{"formula": "NaFe4Mo5S20", "sg": "#1", "xc": "ML-r2SCAN+U", "distance to the next valence band of its spin [eV]": 0.101}
{"formula": "K3Np2PuTe6", "sg": "#2", "xc": "ML-r2SCAN+rVV10", "distance to the next valence band of its spin [eV]": 0.076}
{"formula": "Fr3Rb3Fe2O6", "sg": "P63/mmc", "xc": "ML-r2SCAN+U", "distance to the next valence band of its spin [eV]": 0.000}
{"formula": "KMnMo2O8", "sg": "#12", "xc": "ML-r2SCAN+U", "distance to the next valence band of its spin [eV]": 0.935}